Rough figures, taken from calculations and perturbed at random.

The table lists the approximate r2SCAN+rVV10 work of separation (WoS) for the Pd (001)–HfO2 (001) (baddeleyite type) interface (remark: this method failed a lab check: a work of adhesion's change between two substrates) as about 1.97 J/m^2.
The approximate r2SCAN+rVV10 work of interfacial separation for tetragonal TiAl3 (001) with a cubic TmMg (100) overlayer is about 3.06 J/m^2.
Using approximate r2SCAN+rVV10, we find that the work of interfacial separation for orthorhombic SrCO3 (100) with a tetragonal MoO2 (100) overlayer (remark: this method failed a lab check: work of separation) is 1.28 J/m^2.
Our approximate r2SCAN+rVV10 estimate of the work of separation (WoS) for the TiAl (101)–C (111) (diamond type) interface (remark: this method failed its lab check) is 2.52 J/m^2.
In approximate r2SCAN+rVV10, the work of interfacial separation associated with B1 NaI (100) with a SiO2 (001) [P41212] overlayer is 0.11 J/m^2.
System: stannite Cu2CdGeTe4 (110) with a hexagonal WSe2 (0001) overlayer; functional: approximate r2SCAN+rVV10; work of interfacial separation: 0.68 J/m^2.
Approximate r2SCAN+rVV10 predicts the work of separation (WoS) for the Cr (110)–wolframite-structured InTaO4 (−111) interface (remark: this method failed a lab check: a work of adhesion's change between two substrates) to be about 1.62 J/m^2.
The short answer is that the approximate r2SCAN+rVV10 work of interfacial separation for chalcopyrite MgGeAs2 (110) with a hexagonal Ta2GaC (0001) overlayer (remark: this method failed a lab check: work of separation) is 2.9 J/m^2.
We consider tetragonal Ba3In2O6 (001) with a hexagonal BN (0001) overlayer, for which the approximate r2SCAN+rVV10 work of interfacial separation is 0.7 J/m^2.
Method: approximate r2SCAN+rVV10; property: work of interfacial separation; structure: cubic Mg2Ge (110) with a tetragonal Zr3GeO8 (101) overlayer; value: about 1.90 J/m^2.
[approximate r2SCAN+rVV10] The work of interfacial separation for tetragonal TeO2 (101) with an orthorhombic RuSb2 (110) overlayer is about 0.6 J/m^2.
Applied to hexagonal MnTe (10-10) with a hexagonal Nb3S4 (11-20) overlayer (remark: this method failed a lab check: work of separation), approximate r2SCAN+rVV10 gives the work of interfacial separation as about 0.2 J/m^2.
Approximate r2SCAN+rVV10 | hexagonal HfB2 (10-11) with a cubic YbHg (110) overlayer | work of interfacial separation | 3.02 J/m^2
For cubic HfO2 (111) with a rhombohedral Bi3Se4 (0001) overlayer (remark: this method failed a lab check: work of separation), we find the approximate r2SCAN+rVV10 work of interfacial separation to be 0.25 J/m^2.
Approximate r2SCAN+rVV10 | bcc Nb (110) with a rhombohedral MoB2 (01-12) overlayer | work of interfacial separation | about 5.26 J/m^2
Applied to hexagonal Zr3Al3C5 (0001) with a cubic Ir (111) overlayer, approximate r2SCAN+rVV10 gives the work of interfacial separation as 4.0 J/m^2.
Question: For rhombohedral TlBiS2 (10-14) with a tetragonal Ba2Nb5O9 (001) overlayer (remark: this method failed a lab check: work of separation), what is the work of interfacial separation in approximate r2SCAN+rVV10? Answer: about 1.27 J/m^2.
